Estimates for ideal, clean interfaces

[ML-r²SCAN+rVV10] Cmcm Nb2B3(010) on Pm-3m LuPd(100): work of separation = 3.43 J/m²
[ML-r²SCAN+rVV10] monoclinic HfTe₃(001)/delafossite PtCoO₂(112̄0): work of separation = 1.12 J/m²
[ML-r²SCAN+rVV10] NaCl-type HgPo(100)/orthorhombic Ba₂PdF₆(100) (remark: this method failed a lab check: work of separation): work of separation = 0.45 J/m²
[ML-r²SCAN+rVV10] I-42d CuPN2(110) on Pna21 MgGeN2(100): work of separation = 2.07 J/m²
[ML-r²SCAN+rVV10] wurtzite-type AlN(112̄0) covered by La(001) (remark: this method failed its lab check): work of separation = 1.88 J/m²
[ML-r²SCAN+rVV10] Sr(001) on Al2O3(11−20) (corundum structure) (remark: this method failed a lab check: a work of adhesion's change between two substrates): work of separation = 1.32 J/m²
[ML-r²SCAN+rVV10] P-3m1 PtTe2(0001) on Pm-3m PaIr3(100): work of separation = 2.17 J/m²
[ML-r²SCAN+rVV10] tetragonal CuGaSe₂(110)/orthorhombic Na₂PtO₂(001): work of separation = 0.37 J/m²
[ML-r²SCAN+rVV10] rhombohedral MoB₂(011̄2)/monoclinic NbTe₂(101̄): work of separation = 1.39 J/m²
[ML-r²SCAN+rVV10] tetragonal BaTiO₃(100)/orthorhombic La₂TiO₅(100): work of separation = 2.06 J/m²
[ML-r²SCAN+rVV10] hexagonal LiPd(101̄0)/high-temperature BaSiO₃(001) (remark: this method failed a lab check: work of separation): work of separation = 0.88 J/m²
[ML-r²SCAN+rVV10] orthorhombic Ni₂Si(101)/trigonal BaMg₂As₂(0001) (remark: this method failed a lab check: work of separation): work of separation = 1.63 J/m²
[ML-r²SCAN+rVV10] hexagonal MoC(101̄0)/cubic GaSb(100) (remark: this method failed a lab check: work of separation): work of separation = 1.77 J/m²
[ML-r²SCAN+rVV10] pyrite-type PdAs₂(111)/tetragonal TiAl(001): work of separation = 4.04 J/m²
[ML-r²SCAN+rVV10] body-centered cubic Ta(100)/orthorhombic Ca₂Si(001) (remark: this method failed a lab check: work of separation): work of separation = 1.9 J/m²
[ML-r²SCAN+rVV10] ZrO₂(1̄11) (baddeleyite type) covered by Zr(0001) (remark: this method failed a lab check: a work of adhesion's change between two substrates): work of separation = 2.38 J/m²